## Na₅V₄N₈ in #1
ML-r2SCAN results
enthalpy of formation: -0.89 eV per atom

## In0.5Al0.5As/Al0.4375Ga0.5625As0.0625Sb0.9375 on InAs(001)
ML-HSE06 with spin–orbit coupling results
remark: this method failed a lab check
valence-band edge of the first layer above that of the second layer: -0.54 eV

## Ti₄In₃Rh in #123
ML-r2SCAN results
enthalpy of formation: -0.38 eV per atom

## Na(BF₄)F in #85
ML-r2SCAN results
bulk modulus: 19.8 GPa